Rough figures, taken from calculations and perturbed at random.

For a system consisting of the amorphous Ti0.33(Si,Ge)0.67 contact to Si0.5Ge0.5 with Ge replaced by P at film site 5 (neighbouring atoms 3 Ti, 2 Ge and 1 Si, sample 4), the approximate HSE06 + SOC bulk-to-site segregation energy is -1.26 eV.
For a Li–Ga defect pair (LiZn–GaZn) in ZnGaInO4 (P2/m, an ordered alloy), approximate HSE06 gives the association energy (neutral defects, energy cost of separating the pair) as 2.9 eV.
If you need the conduction band offset ΔEc (positive if lower in AlN) for I-42d SiO2(001) on P63mc AlN(10-10), approximate r²SCAN+rVV10 with HSE06 band edges gives 1.4 eV.
The table lists the approximate HSE06 metastable double acceptor level (-1/-2) below Ec for a P–Cl defect pair (PTe–ClTe) in ZnTe (F-43m) (remark: the host may rearrange around Cl_Te–P_Te(-2)) as about 0.53 eV.
For the SnSe2/Bi2Te3 vdW heterojunction, the conduction band offset ΔEc (positive if lower in Bi2Te3) expected from approximate r²SCAN+rVV10 with HSE06 band edges is 0.01 eV.
Estimated ΔSBH for electrons for As substituting for Si in plane 3 (site 1, 4 Si neighbors) at the a-Ti0.33Si0.67/Si interface, sample 1 (approximate r²SCAN (VASP, relaxed)): -0.5 eV.
For the interface segregation energy with respect to a bulk-like site in AlN for interstitial Cl at the AlN/GaN(0001) interface (2.85×10¹⁴ per cm²), the approximate r2SCAN value is -0.47 eV.
Here the work of separation per unit area for an orthorhombic VB(010)/bcc Cr(100) junction is given by approximate r²SCAN+rVV10 as 7.3 J/m2.
The short answer is that the approximate HSE06 E_mig for 3D diffusion for vacancy-mediated O diffusion on the Si sublattice in 3C-SiC (neutral, unpaired electrons: 2) (remark: The search reached its limit of time before it had tried every likely hop, so a lower path is likelier than usual; In r2SCAN the search met a form with two or more host atoms on other elements' sites, 4.7 eV under the path's top; The r2SCAN search in 128 sites also met a path whose top is at only about 6.1 eV; If the spin changes on the way, to 0 unpaired electrons, the barrier in r2SCAN could be as low as 4.90 eV, or lower if opposite spins part; If the spin changes on the way, to 0 unpaired electrons, the barrier in HSE06 could be as low as 5.23 eV, or lower if opposite spins part; In r2SCAN, in the smaller cell, this record's own spin lies at only 5.03 eV at the highest saddle of the path with 0 unpaired electrons) is 7.44 eV.
Here the work of separation per unit area for a β-SiB3(010)/trigonal TiS2(0001) junction is given by approximate r²SCAN+rVV10 as about 1.36 J/m2.
For a Ga–Ga defect pair (GaZr–GaZr) in baddeleyite (ZrO2), the approximate HSE06 association energy (neutral defects, energy cost of separating the pair) is about 0.91 eV.
The approximate r2SCAN functional places the transition level (+5/+4) above Ev for a Si–N defect pair (SiSc–NO) in cubic Sc2O3 (Ia-3) at about 0.0 eV.
The entry for a Σ7(123) grain boundary in W with H in hole 2 records the approximate r2SCAN E_seg per defect as -1.13 eV.
[approximate r²SCAN+rVV10 with HSE06 band edges] The conduction band offset ΔEc (positive if lower in InSe) for the MgI2/InSe vdW heterojunction is about 1.48 eV.
The approximate r²SCAN with HSE06 band edges result for the electron barrier height of TaIr on InAs(001) (remark: this method failed its lab check) is -0.2 eV.
